Formula & Space group & Case & Method & Remark & Result \\
\hline
56.6SiO2·22La2O3·17.6TiO2·3.8Al2O3 glass & - & - & ML-r²SCAN & a learned potential made the glass & estimated electronic band gap taking tail states into account 3.56 eV \\
H6 K2 Ti1 & Fm-3m & - & ML-r²SCAN & without LO-TO splitting & ω_max(Γ) 1648 1/cm \\
C4H10Cl2PtN2O4 & C2/c & - & ML-r2SCAN+rVV10 & - & hole effective mass 8.4 m_0 \\
K3ScNp2O9 & P-3m1 & (10-11) surface, from the bulk band edges & ML-HSE & - & valence band maximum below the vacuum level 5.85 eV \\